Estimates, from a fitted model

For each compound: ML-estimated formation enthalpy [eV/atom]; ML-estimated bulk modulus K [GPa]; ML-estimated Debye characteristic temperature [K]
NbCo (Pm-3m) -0.16, 210, 350
Cl5HgNiRb -1.25, 18, 140
RbSeF5 -2.18, 13, 180
Co3Mn5 -0.16, 130, 430
Cl17Cs4SbSn2 -1.54, 9, 130
AgSi2 0.09, 90, 350
Cl3GaH3N -0.94, 12, 210
Nd2STe2 -1.91, 57, 220
Zr3Ge2 (P42/mnm) -0.91, 130, 380
InSnS3 -0.60, 35, 220
As4Ca4Cd5Sb2 -0.74, 51, 250
Ga2LuTi -0.60, 100, 330
MgNi -0.15, 90, 400
Tm0.768Er0.192Te -1.57, 61, 180
ErNbO3 -3.32, 180, 430
GeIN -0.12, 31, 220
Br6Cs2Re -1.27, 13, 110
Be13Pb9 0.18, 60, 250
CuSn3 -0.04, 64, 210
H8O8S -1.14, 17, 320
Ni5Si4 -0.48, 180, 490
CdCl6Tl4 -1.13, 21, 130
BrCl2KO2 -0.75, 13, 160
Ca3TaGa3Se2O14 -2.37, 73, 360